Within an ML model of a dielectric-dependent hybrid with spin–orbit coupling, the junction between SrSnxTi1−xO3 (x = 0.25) and CaTiO3 on a (001) SrTiO3 substrate (remark: this method failed a lab check) is found to have an Ec(CaTiO3) - Ec(SrSn0.25Ti0.75O3) of 0.12 eV.
Within an ML model of a dielectric-dependent hybrid with spin–orbit coupling, the junction between β-(AlxIn1−x)2O3 (x = 0.75) and β-AlGaO3 on a (010) β-Al0.25Ga1.75O3 substrate (remark: this method failed a lab check) is found to have an Ec(β-AlGaO3) - Ec(β-Al1.5In0.5O3) of 0.32 eV.
Within an ML model of a dielectric-dependent hybrid with spin–orbit coupling, the junction between KxAg1−xNbO3 (x = 0.5) and NaNbO3 on a (001) K0.5Ag0.5TaO3 substrate (remark: this method failed a lab check) is found to have an Ec(NaNbO3) - Ec(K0.5Ag0.5NbO3) of 0.22 eV.
K0.5Ag0.5NbO3/Sr0.5Pb0.5Hf0.75Sn0.25O3 on GdScO3(001) was studied in an ML model of a dielectric-dependent hybrid with spin–orbit coupling (remark: this method failed a lab check), where its Ec(Sr0.5Pb0.5Hf0.75Sn0.25O3) - Ec(K0.5Ag0.5NbO3) equals 1.91 eV.